Machine-learning estimates, not calculations

With surrogate DFT-r2SCAN, we obtain for the hafnium–vacancy pair moving on the boron sublattice in zinc-blende boron monoarsenide (net charge 0) a migration barrier of 4.08 eV.

With ML-predicted DFT-r2SCAN, we obtain for indium hopping between interstitial positions in tetragonal zirconium oxide (triply positive) a migration barrier of 1.77 eV.